All results below come from a machine-learned surrogate that estimates what the named method would give; none is a calculation or measurement. Some random noise has been added.

In the case of Hf-ended aluminium diboride-type HfB2(0001) covered first with 1.33 ML of Cl and then with La(111) (remark: not checked against measurements), the separation energy per unit area (after relaxation, impurity kept on the side that minimizes the energy) from ML-estimated r2SCAN is 0.40 J/m².
The table lists the ML-estimated r2SCAN+rVV10 relaxed work of adhesion for the interface between Bi(0001) and fluorite-type NiSi2(110) containing 7.3e14 atoms/cm² of F (remark: this method has passed no lab check, and failed one on pairs that react) as 0.7 J/m2.
For HfO2(101) (tetragonal zirconia structure) covered first with a sheet density of 8.9e14 N atoms per cm² and then with Al(111) (remark: this method failed a lab check: a work of adhesion's change between two substrates), we find the ML-estimated r2SCAN+rVV10 relaxed work of separation to be 2.9 J/m².
With ML-estimated r2SCAN, the film-substrate work of separation (including relaxation, with the impurity remaining on the surface where it is more stable) for VN(110) (rock salt structure) coated with Ir(001), with S at 0.55 monolayer coverage at the boundary (remark: not checked against measurements) is 1.2 J/m².
Evaluating the relaxed work of separation (cost per unit area of detaching the film, with the impurity on the more favourable face) for the Pt(001)/IrO2(110) (rutile structure) stack with a sheet density of 8.0e14 H atoms per cm² between the layers (remark: not checked against measurements) with ML-estimated r2SCAN gives 0.6 J/m2.
Note that the ML-estimated r2SCAN+rVV10 relaxed separation work (lower of the values for leaving the impurity on the film or on the substrate) for the TiAl(101)/Al-ended Ti2AlN(0001) (211 MAX structure) stack with 3.7e14 C atoms per square centimetre between the layers (remark: this method has passed no lab check, and failed one on pairs that react) is 3.1 J/m².
In the case of MgSiN2(100) (β-NaFeO2 structure) coated with Ba(110), with an amount of O equivalent to 1.67 ML at the boundary (remark: not checked against measurements), the relaxed work of separation (cost per unit area of detaching the film, with the impurity on the more favourable face) from ML-estimated r2SCAN is 0.2 J/m2.
The ML-estimated r2SCAN number for the relaxed interfacial work of separation of Ir(111) on RuO2(101) (rutile structure) with a sheet density of 5.1e14 Cl atoms per cm² where the two meet (remark: not checked against measurements) is about 0.2 J/m².
Modelling the Pt(111)/pseudobrookite-type Ta3N5(110) junction incorporating O at 8.9 atoms per nm² (remark: not checked against measurements) with ML-estimated r2SCAN, one finds that the impurity-modified work of separation is 0.7 J/m2.
